Machine-learning estimates, not calculations

The La(Ga)-F(i) complex in wurtzite GaN was studied in ML-HSE06 (remark: shallow levels aren't counted), where its (+/0) defect level above the top of the valence band equals 0.56 eV. Within estimated HSE06, Sn on C's site next to interstitial Cu in C (space group Fd-3m) is found to have an association energy for Sn(C)^0 + Cu(i)^0 -> (Sn(C)-Cu(i))^0 (energy cost of separating the pair) of 0.05 eV. The v(O)-Cl(i) complex in wurtzite ZnO was studied in surrogate HSE06, where its association energy for Fermi energy at the conduction band edge (energy cost of separating the pair) equals 0.83 eV. Within ML-HSE06, the As(O)-Fe(i) complex in Si2N2O (space group Cmc21) (remark: shallow levels aren't counted) is found to have a (2+/+) defect level above the top of the valence band of 0.51 eV.